Properties predicted by machine learning for known or invented materials (not first-principles results)

[ML-r2SCAN+rVV10 with HSE06 band edges] film of monoclinic ScNbO4(010) on orthorhombic SrCaSi(001): valence offset (film less substrate) = -4.37 eV